{"formula": "Mn3Ti3YLaN8 (1 1 0)", "sg": "P-43n, no. 218", "xc": "an ML model of the study of adsorption in HSE06 (starting from r2SCAN+rVV10's structures)", "adsorption energy E_ads of S at the HSE06 level [eV]": -2.0}
{"formula": "Hf2Al2Ba2O9 (0 1 0)", "sg": "Pbcn, no. 60", "xc": "ML-r²SCAN", "DFT-r2SCAN NH3 adsorption energy [eV]": -1.0}
{"formula": "Rh3Ru4 (0001)", "sg": "P63/m, no. 176", "xc": "ML-RPBE", "RPBE adsorption energy of CO [eV]": -1.8}
{"formula": "VTaC2 (10-14)", "sg": "R-3m, no. 166", "xc": "ML-RPBE", "DFT (RPBE) adsorption energy for H* [eV]": 0.1}
{"formula": "VTi4B2S2 (2 0 1)", "sg": "Cmce, no. 64", "xc": "ML-RPBE", "RPBE adsorption energy of COOH [eV]": -1.9}
{"formula": "LuIr2P2", "sg": "I4/mmm", "case": "(001) surface", "xc": "ML-RPBE", "DFT (RPBE) adsorption energy for N* [eV]": -0.5}
{"formula": "Cr3CsTe3 (10-11)", "sg": "P63/m, no. 176", "xc": "ML-r²SCAN", "meta-GGA (r2SCAN) adsorption energy for *H [eV]": 0.3}
{"formula": "Y5AuPr6 (0001)", "sg": "P-3m1, no. 164", "xc": "ML-RPBE", "RPBE adsorption energy of OH [eV]": -2.1}
{"formula": "AuAg3La4 (1 0 0)", "sg": "Pmm2, no. 25", "xc": "ML-RPBE", "DFT (RPBE) adsorption energy for S* [eV]": -3.1}
{"formula": "Sc2Ca2Ga", "sg": "C2/c", "case": "(11-1) surface", "xc": "an ML model of the study of adsorption in HSE06+D4 (starting from r2SCAN's structures)", "nitrogen adsorption energy E_ads at the HSE06-D4 level [eV]": -3.1}
{"formula": "Cu6BiSe6 (1 1 2)", "sg": "Pnma, no. 62", "xc": "ML-r²SCAN", "DFT-r2SCAN CO adsorption energy [eV]": -0.7}
{"formula": "SnCuSr (2 1 0)", "sg": "P213, no. 198", "xc": "ML-r²SCAN", "meta-GGA (r2SCAN) adsorption energy for *N [eV]": 0.0}
{"formula": "ScSbN (2 1 1)", "sg": "P4mm, no. 99", "xc": "ML-RPBE", "DFT (RPBE) adsorption energy for H* [eV]": -0.3}
{"formula": "Sn4AuPd (1 0 0)", "sg": "P4/mmm, no. 123", "xc": "ML-RPBE", "RPBE adsorption energy of CH3 [eV]": 1.0}
{"formula": "V3Ti4ZrSi2N6 (10-14)", "sg": "R-3m, no. 166", "xc": "ML-RPBE", "RPBE adsorption energy of COOH [eV]": -1.2}
{"formula": "Nb15Cu2Sr10K3O50 (0 0 1)", "sg": "P2/m, no. 10", "xc": "an ML model of the study of adsorption in HSE06+D4 (starting from r2SCAN's structures)", "E_ads of CO (HSE06+D4) [eV]": -0.8}
{"formula": "Ga2Mo (1 1 0)", "sg": "Fm-3m, no. 225", "xc": "ML-r²SCAN", "DFT-r2SCAN CO adsorption energy [eV]": -2.0}
{"formula": "LiNaGe (0 1 0)", "sg": "Pmm2, no. 25", "xc": "an ML model of the study of adsorption in HSE06 (starting from r2SCAN's structures)", "adsorption energy E_ads of OH calculated with the HSE06 hybrid functional [eV]": -1.0}
{"formula": "Ru3V (11-22)", "sg": "P-6m2, no. 187", "xc": "ML-RPBE", "RPBE adsorption energy of CH3 [eV]": 0.3}
{"formula": "AuSn3Ag3Cu2 (2 0 -1)", "sg": "C2/m, no. 12", "xc": "ML-r²SCAN", "meta-GGA (r2SCAN) adsorption energy for *F [eV]": -0.5}
{"formula": "barium iridate (1 0 0)", "sg": "Pnma, no. 62", "xc": "an ML model of the study of adsorption in HSE06+D4 (starting from r2SCAN's structures)", "oxygen adsorption energy E_ads at the HSE06-D4 level [eV]": 1.6}
{"formula": "Bi6SSi", "sg": "Pm-3", "case": "(100) surface", "xc": "ML-RPBE", "DFT (RPBE) adsorption energy for S* [eV]": -0.2}
{"formula": "FeCoMgO4 (1 1 0)", "sg": "Imma, no. 74", "xc": "an ML model of the study of adsorption in HSE06 (starting from r2SCAN's structures)", "adsorption energy E_ads of CO calculated with the HSE06 hybrid functional [eV]": -1.0}
{"formula": "Tc4Ti6Ca3BaGe2 (1 1 0)", "sg": "I4/m, no. 87", "xc": "an ML model of the study of adsorption in HSE06 (starting from r2SCAN's structures)", "adsorption energy E_ads of H at the HSE06 level [eV]": -0.9}